These calculated values have been blurred a little, so none is exact

Within approximate DFT-HSE06, the aluminum-aluminum pair (Al_Zn–Al_Zn) in zinc-blende ZnSe is found to have a binding energy (positive if they attract) (Fermi level at the valence band's top) of -0.36 eV.
Within approximate DFT-HSE06, the vacancy-carbon pair (Vac_O–C_O) in monoclinic ZrO2 in P21/c is found to have a binding energy (positive if they attract) (between neutral defects) of 3.21 eV.
Within approximate DFT-HSE06, a vacancy of O next to interstitial H in cubic Sc2O3 in Ia-3 (remark: the atom fills the vacancy) is found to have a binding energy (positive if they attract) (between neutral defects) of 3.2 eV.
The gallium-scandium pair (Ga_i–Sc_Ga) in wurtzite GaN in P63mc was studied in approximate DFT-HSE06 (remark: the host may rearrange around Sc_Ga–Ga_i(0)), where its binding energy (positive if they attract) (between neutral defects) equals -0.14 eV.
Within approximate DFT-HSE06, the gallium-gallium pair (Ga_Sn–Ga_Sn) in α-SnO is found to have a binding energy (positive if they attract) (Ga_Sn(0) + Ga_Sn(0) → Ga_Sn–Ga_Sn(0)) of 0.82 eV.
Within approximate DFT-HSE06, the sulfur-aluminum pair (S_O–Al_Si) in low quartz (SiO2) is found to have a binding energy (positive if they attract) (Al_Si(+1) + S_O(+1) → Al_Si–S_O(+2)) of 3.55 eV.
Within approximate DFT-HSE06, the carbon-sulfur pair (C_i–S_Si) in c-Si (remark: S_Si–C_i(0) can rearrange into a lower defect; S_Si–C_i(0) has rearranged away from the named sites; S_Si–C_i can rearrange into a lower defect) is found to have a binding energy (positive if they attract) (S_Si(0) + C_i(0) → S_Si–C_i(0)) of 2.96 eV.
The yttrium-nitrogen pair (Y_Zr–N_O) in ZrHfO4 in Pc (modeled as an ordered alloy) was studied in approximate DFT-HSE06, where its binding energy (positive if they attract) (N_O(-1) + Y_Zr(-1) → N_O–Y_Zr(-2)) equals -0.26 eV.
The tellurium-gallium pair (Te_Sb–Ga_Sb) in zinc-blende GaSb in F-43m was studied in approximate DFT-HSE06, where its binding energy (positive if they attract) (Fermi level at mid-gap) equals 0.19 eV.
The tungsten-carbon pair (W_In–C_O) in c-In2O3 was studied in approximate DFT-HSE06 (remark: a level of C_O–W_In may be missing), where its binding energy (positive if they attract) (between neutral defects) equals 2.33 eV.
Within approximate DFT-HSE06, the yttrium-indium pair (Y_Hf–In_Hf) in monoclinic HfO2 in P21/c (remark: the host may rearrange around In_Hf–Y_Hf(0)) is found to have a binding energy (positive if they attract) (between neutral defects) of 1.43 eV.
Within approximate DFT-HSE06, the beryllium-beryllium pair (Be_B–Be_B) in cubic BAs is found to have a binding energy (positive if they attract) (between neutral defects) of 0.66 eV.
Within approximate DFT-HSE06, the hydrogen-yttrium pair (H_i–Y_Al) in α-Al2O3 in R-3c is found to have a binding energy (positive if they attract) (between neutral defects) of -0.02 eV.
The nitrogen-iron pair (N_O–Fe_Ga) in β-Ga2O3 was studied in approximate DFT-HSE06, where its binding energy (positive if they attract) (Fe_Ga(0) + N_O(+1) → Fe_Ga–N_O(+1)) equals -0.11 eV.
Within approximate DFT-HSE06, the rhenium-phosphorus pair (Re_W–P_Se) in 2H-WSe2 in P63/mmc (remark: the donor level of Re_W is probably too deep) is found to have a binding energy (positive if they attract) (Fermi level at the valence band's top) of 0.69 eV.
Within approximate DFT-HSE06, the sulfur-carbon pair (S_P–C_P) in zinc-blende InP is found to have a binding energy (positive if they attract) (between neutral defects) of 1.95 eV.
N on O's site next to Si on Hf's site in HfSiO4 in I41/amd was studied in approximate DFT-HSE06, where its binding energy (positive if they attract) (N_O(-1) + Si_Hf(-2) → N_O–Si_Hf(-3)) equals -0.32 eV.
Within approximate DFT-HSE06, Al on Si's site next to C on Si's site in 3C-SiC in F-43m (remark: Al_Si(0) may not be converged) is found to have a binding energy (positive if they attract) (between neutral defects) of 0.17 eV.
Within approximate DFT-HSE06, the phosphorus-boron pair (P_Ge–B_Ge) in zinc-blende SiGe in F-43m (modeled as an ordered alloy) is found to have a binding energy (positive if they attract) (Fermi level at mid-gap) of 0.27 eV.